In place of calculations or measurements, all entries below give a machine-learned model's estimate of what the named method would yield. Some random noise has been added.

For the Li interstitial bound to the dopant-decorated vacancy Be4V in diamond-cubic germanium, the incremental binding energy (separate cluster and interstitial minus the combined complex, all neutral) at the ML-predicted HSE06 hybrid DFT level of theory is 1.8 eV.
[ML-predicted r2SCAN meta-GGA] The work of separation for the interface between TiAl (101) and tetragonal zirconia-type HfO2 (101) containing B at an areal density of 7.8 nm^-2 (remark: not checked against measurements) is 1.2 J m-2.
Note on the Hf interstitial at the buried interface of In0.9P0.1O1.6-covered Si (100) (remark: an idealized interface; a learned potential made the glass): interface segregation energy (lowest-energy interface site minus semiconductor bulk site) with ML-predicted r2SCAN meta-GGA is -6.9 eV.
The ML-predicted r2SCAN meta-GGA data give the relaxed work of adhesion for the Sc (0001)/Ta-ended Ta2B (001) stack with 4.0 atoms of C per square nanometre between the layers (remark: not checked against measurements) as 3.4 J m-2.
The ML-predicted HSE06 hybrid DFT functional places the incremental interstitial binding energy for C at an interstitial site added to a vacancy decorated with two Zn on adjacent substitutional sites in α-Ge (remark: all defects neutral) at 3.9 eV.
The pair dissociation energy (energy needed to split the neutral pair into isolated neutral defects) for the nearest-neighbour configuration of one Zn atom adsorbed on the sheet and one Hf atom in place of a host W atom in WS2 monolayer, according to ML-predicted HSE06 hybrid DFT, is 2.2 eV.
